Surrogate-model predictions

- wurtzite GaN, nearest-neighbour configuration of the Ta-on-Ga substitution and Lu substituting for Ga: ML-HSE06 association energy for Lu_Ga(0) + Ta_Ga(+2) → Lu_Ga–Ta_Ga(+2) 0.17 eV
- wurtzite ZnO, F occupying one O site next to one C atom in an interstitial position: surrogate HSE06 neutral complex dissociation energy 0.3 eV
- zinc-blende ZnS, Ag on Zn's site next to C on S's site: ML-HSE06 pair binding energy (Ag_Zn(-1) + C_S(0) → Ag_Zn–C_S(-1)) 0.59 eV
- monoclinic HfO2 (P21/c), nearest-neighbor pair of interstitial O and Se substituting for O: ML-HSE06 binding energy of the complex formed via Se_O(+4) + O_i(+2) → Se_O–O_i(+6) 1.86 eV
- baddeleyite (ZrO2), Al on Zr's site next to interstitial C: surrogate HSE06 defect-pair binding energy for Al_Zr(-1) + C_i(+1) → Al_Zr–C_i(0) 1.51 eV
- diamond cubic Si (Fd-3m), Ni-on-Si substitution in the first coordination shell of the P_Si substitutional defect: surrogate HSE06 binding energy with pair and constituents neutral 1.19 eV
- 2H-WSe2 (P63/mmc), one P atom in place of a host W atom adjacent to N on the Se sublattice: ML-predicted HSE06 binding energy of the pair in charge state 0 0.37 eV